Machine-learning estimates, not calculations

Compound	Theory	Remark	Separation work [J/m2]
CaAg(010) [Cmcm]/RuAl₂(111) [Fddd] junction	estimated r²SCAN+rVV10	this method failed a lab check: work of separation	1.66